Surrogate-model predictions for possibly hypothetical materials (not simulated directly):

When bilayer Zr2PdSe6 is calculated with ML-r2SCAN+rVV10 (remark: this method failed a lab check), the interfacial work of separation is 0.326 J/m^2.